Estimates for ideal, clean interfaces

β-WP2(010)/L12 CuAu3(111) | estimated r2SCAN+rVV10 | work per unit area to separate the interface into two free surfaces 1.76 J/m2
pyrochlore Bi2Ir2O7(111)/cubic YIr2(100) | estimated r2SCAN+rVV10 | work per unit area to separate the interface into two free surfaces 2.85 J/m2
Pm-3m Sc3InN(110) on I-42d AgInSe2(101) | estimated r2SCAN+rVV10 (remark: this method failed a lab check: work of separation) | work per unit area to separate the interface into two free surfaces 2.21 J/m2
Pm-3m YbHg(110) on Pm-3m ThRh3(111) | estimated r2SCAN+rVV10 | work per unit area to separate the interface into two free surfaces 2.75 J/m2